Surrogate-model predictions

The Si_Al-C_i pair in theta-Al2O3 was studied in ML-HSE06, where its energy released by the reaction Si_Al(+1) + C_i(-2) → Si_Al–C_i(-1) equals 1.89 eV. The 1NN complex of a single Pd atom replacing Si with the Na_i defect in 4H-SiC was studied in estimated HSE06, where its binding energy of the neutral pair equals 2.81 eV. Within surrogate HSE06, Nb on Hf's site next to Se on O's site in monoclinic HfO2 (remark: shallow levels aren't counted) is found to have a E(+1/0) − E_VBM of 3.68 eV. Within ML-HSE06, an extra H atom between lattice sites adjacent to the Fe_Al substitutional defect in wurtzite AlN is found to have a binding energy (positive if they attract) (Fermi level at the valence band's top) of -0.15 eV. Sn on Si's site next to interstitial Mn in diamond cubic Si (space group Fd-3m) was studied in surrogate HSE06, where its energy lowering upon pairing, Sn_Si(0) + Mn_i(0) → Sn_Si–Mn_i(0) equals 0.1 eV. A V_O vacancy next to a C_i interstitial in wurtzite ZnO (space group P63mc) was studied in ML-HSE06 (remark: shallow levels aren't counted), where its energy of the +1/0 transition above the valence band top equals 1.91 eV. The Li_Ti-Nb_Ti complex in rutile TiO2 (space group P42/mnm) was studied in ML-predicted HSE06, where its binding energy (positive if they attract) (Li_Ti(-1) + Nb_Ti(+1) → Li_Ti–Nb_Ti(0)) equals 0.16 eV. Within surrogate HSE06, the 1NN complex of the Ta-on-Y substitution with the Co interstitial in cubic Y2O3 is found to have a binding energy (positive if they attract) (Ta_Y(-1) + Co_i(-1) → Ta_Y–Co_i(-2)) of 0.77 eV. A vacancy on the Ga sublattice paired with substitutional P on the O site at nearest-neighbour distance in β-Ga2O3 (space group C2/m) was studied in ML-HSE06, where its binding energy for E_F pinned at the conduction band's bottom equals -0.48 eV. W occupying one Zr site next to substitutional Na on the Zr site in baddeleyite (ZrO2) was studied in ML-estimated HSE06, where its binding energy at E_F = the host's own trapped hole's level equals -0.42 eV. Substitutional La on the In sublattice next to an In vacancy in cubic InP (space group F-43m) was studied in ML-predicted HSE06, where its binding energy for E_F pinned at mid-gap equals 0.46 eV. Within ML-estimated HSE06, substitutional Hf on the Al sublattice next to a Ta atom occupying an Al site in rhombohedral LaAlO3 is found to have a fixed-charge binding energy (q = 0) of 0.38 eV.